* tetragonal AgAlCd2S4 in I-4: ML-r2SCAN+rVV10, without spin-orbit coupling, over all directions electron band mass 0.222 m_e